Estimates, from a fitted model

pretty sure the ML-estimated thermal conductivity of TlH is 18.6 W/(m K)